Machine-learning estimates, not calculations

Formula	Functional	Remark	Ideal work of separation [J/m²]
hexagonal Dy(10-11) on a hexagonal TaSi2(0001) substrate	ML-predicted r2SCAN+rVV10	-	3.35
V(110) on MoN(0001) (δ-MoN structure)	ML-predicted r2SCAN+rVV10	this method has passed no lab check, and failed one on pairs that react	6.24
C15 MgCu2(110) on a β-PbF2(110) substrate	ML-predicted r2SCAN+rVV10	this method failed a lab check: work of separation	1.23
cubic LaMg2(110) on a hexagonal Be(10-11) substrate	ML-predicted r2SCAN+rVV10	-	2.19
C2/m TaSb2(10-1) on Cmcm ZrSi2(001)	ML-predicted r2SCAN+rVV10	-	1.17
hexagonal Hf(10-11) on an orthorhombic Li2PdO2(001) substrate	ML-predicted r2SCAN+rVV10	this method failed a lab check: work of separation	4.02
α2-Ti3Al(10-10) on an orthorhombic SiSe2(110) substrate	ML-predicted r2SCAN+rVV10	this method failed a lab check: work of separation	1.91
Ti-terminated Mn5Si3-type Ti5Si3(10−11)/Ce(111) interface	ML-predicted r2SCAN+rVV10	this method has passed no lab check, and failed one on pairs that react	2.84
B2 YAg(100) on a cubic ZrO2(111) substrate	ML-predicted r2SCAN+rVV10	this method failed a lab check: work of separation	1.86
wolframite-type ZnWO4(010)/Li(110) interface	ML-predicted r2SCAN+rVV10	this method failed a lab check: a work of adhesion's change between two substrates	1.81
orthorhombic Pd7Se4(100) on an orthorhombic GeAsSe(001) substrate	ML-predicted r2SCAN+rVV10	this method failed a lab check: work of separation	0.97
Im-3m Mo(100) on Fm-3m GeTe(100)	ML-predicted r2SCAN+rVV10	this method failed a lab check: work of separation	3.37
tetragonal Ba3In2O6(001) on a cubic ZnGa2O4(100) substrate	ML-predicted r2SCAN+rVV10	-	1.5
hexagonal NiSb(10-10) on a B2 TiTc(110) substrate	ML-predicted r2SCAN+rVV10	-	2.64
cubic CoAl(110) on a 1T'-MoTe2(001) substrate	ML-predicted r2SCAN+rVV10	-	1.12
antifluorite Rh2P(110) on a L10 NbIr(100) substrate	ML-predicted r2SCAN+rVV10	-	4.6
cubic Ar(100) on a trigonal Ge2As2Te5(0001) substrate	ML-predicted r2SCAN+rVV10	-	0.16
fluorite-type BaF2(111)/La(001) interface	ML-predicted r2SCAN+rVV10	this method failed a lab check: a work of adhesion's change between two substrates	0.76
α-V2C(010) on a tetragonal Sr2ZnN2(110) substrate	ML-predicted r2SCAN+rVV10	this method failed a lab check: work of separation	3.13
C15 YRh2(110) on a cubic Lu2O3(110) substrate	ML-predicted r2SCAN+rVV10	this method failed a lab check: work of separation	1.89
cubic SrTl(100) on a cubic RbMnF3(100) substrate	ML-predicted r2SCAN+rVV10	this method failed a lab check: work of separation	1.71
cubic Laves phase PrPt2(110) on a cubic Ge(110) substrate	ML-predicted r2SCAN+rVV10	this method failed a lab check: work of separation	2.62
bcc Mo(111) on a B2 TiRe(111) substrate	ML-predicted r2SCAN+rVV10	-	8.06
MoSi2-type TaNi2(001) on a monoclinic Y2Si2O7(110) substrate	ML-predicted r2SCAN+rVV10	this method failed a lab check: work of separation	1.37